These calculated values have been blurred a little, so none is exact

[approximate HSE06] CaF2 in Fm-3m, vacant Ca site beside O on the F site (remark: the host may rearrange around O_F–v_Ca(-1); O_F–v_Ca can rearrange into a lower defect; the host may rearrange around O_F(+1)): fixed-charge binding energy for O_F(+1) + v_Ca(-2) → O_F–v_Ca(-1) = 2.02 eV
[approximate HSE06] BN in F-43m, nearest-neighbour configuration of the Si-on-B substitution and C on the B sublattice: binding energy at E_F = the valence band's top = -0.88 eV
[approximate HSE06] c-In2O3, Ge_In-Zn_In pair: binding energy evaluated at the conduction band's bottom = 0.37 eV
[approximate HSE06] quartz-type GeO2, one P atom in place of a host Ge atom in the first coordination shell of the Al_Ge substitutional defect: binding energy associated with Al_Ge(0) + P_Ge(+1) → Al_Ge–P_Ge(+1) = 0.36 eV
[approximate HSE06] wurtzite ZnO in P63mc, complex of an Ag atom occupying a Zn site and Ga replacing a Zn atom: charge-conserving binding energy for Ag_Zn(0) + Ga_Zn(+1) → Ag_Zn–Ga_Zn(+1) = 0.8 eV
[approximate HSE06] sapphire (Al2O3), substitutional Ca on the Al sublattice paired with Y at an Al site: Fermi-level-dependent binding energy at the valence band's top = -0.26 eV
[approximate HSE06] tetragonal SrTiO3, single Fe atom replacing Ti as a nearest neighbour of a vacancy on the O sublattice (remark: sensitive to the host's soft mode; the perfect host can distort, which the reference lacks): neutral complex dissociation energy = 2.46 eV
[approximate HSE06] 4H-SiC, complex of C on the Si site and a F atom occupying a C site: fixed-charge binding energy for C_Si(0) + F_C(+3) → C_Si–F_C(+3) = 1.88 eV
[approximate HSE06] quartz (SiO2) in P3221, germanium in place of one silicon atom paired with a F_i interstitial (remark: Ge_Si–F_i can rearrange into a lower defect; F_i can rearrange into a lower defect): binding energy with the Fermi level at the conduction band's bottom = -0.21 eV
[approximate HSE06] anatase TiO2, N substituting for O and Al occupying one Ti site side by side: binding energy (positive if they attract) (Al_Ti(-1) + N_O(+5) → Al_Ti–N_O(+4)) = 1.1 eV
[approximate HSE06] Hf0.5Zr0.5O2 in hafnia's polar orthorhombic form, with Hf and Zr in alternate (001) planes, substitutional Sc on the Hf sublattice next to a V_O vacancy: pair binding energy at total charge +2 = 0.3 eV
[approximate HSE06] orthorhombic Si2N2O, F_O-F_O pair: binding energy with the Fermi level at the valence band's top = -0.22 eV
[approximate HSE06] monoclinic HfO2, O vacancy beside S at an O site (remark: a level of S_O–v_O may be missing): binding energy when E_F lies at the conduction band's bottom = 0.04 eV
[approximate HSE06] cubic BAs in F-43m, nearest-neighbor pair of a V_B vacancy and substitutional C on the As sublattice: defect-pair binding energy for C_As(-1) + v_B(-1) → C_As–v_B(-2) = 0.23 eV
[approximate HSE06] zinc-blende CdTe, In_Cd-In_Cd complex: binding energy (positive if they attract) (between neutral defects) = 0.02 eV
[approximate HSE06] wurtzite GaN, single S atom replacing N in the first coordination shell of a single Ga vacancy (remark: S_N–v_Ga can rearrange into a lower defect): reaction energy gain for S_N(+1) + v_Ga(0) → S_N–v_Ga(+1) = 2.27 eV
[approximate HSE06] monoclinic ZrO2 in P21/c, Sr occupying one Zr site next to Al substituting for Zr (remark: the host may rearrange around Al_Zr–Sr_Zr(-1); the host may rearrange around Sr_Zr(0)): binding energy for Al_Zr(-1) + Sr_Zr(0) → Al_Zr–Sr_Zr(-1) = 2.02 eV
[approximate HSE06] c-Si, 1NN complex of substitutional In on the Si site with a single Fe interstitial: defect-pair binding energy for In_Si(-1) + Fe_i(+1) → In_Si–Fe_i(0) = 0.71 eV
[approximate HSE06] bixbyite Y2O3, Ca in place of one Y atom next to substitutional Ge on the Y sublattice: defect-pair binding energy for Ca_Y(-1) + Ge_Y(+1) → Ca_Y–Ge_Y(0) = 0.32 eV
[approximate HSE06] β-Si3N4, Al_Si substitutional defect and the B-on-Si substitution on neighbouring sites: reaction energy gain for Al_Si(-1) + B_Si(0) → Al_Si–B_Si(-1) = 0.48 eV
[approximate HSE06] InGaZnO4 in P2/m, Li_Zn-V_Zn pair, an ordered alloy (remark: the host may rearrange around Li_Zn–v_Zn(0); the host may rearrange around v_Zn(0)): binding energy (positive if they attract) (between neutral defects) = 1.28 eV
[approximate HSE06] MgO in Fm-3m, O vacancy and substitutional N on the O site on neighbouring sites (remark: N_O–v_O(+5) may not be converged): binding energy (positive if they attract) (N_O(+3) + v_O(+2) → N_O–v_O(+5)) = -0.89 eV
[approximate HSE06] wurtzite AlN, Ga on Al's site next to interstitial H: defect-pair binding energy for Ga_Al(0) + H_i(-1) → Ga_Al–H_i(-1) = -0.07 eV
[approximate HSE06] cassiterite (SnO2), nearest-neighbour configuration of N substituting for O and the Sb_Sn substitutional defect: neutral binding energy = 0.94 eV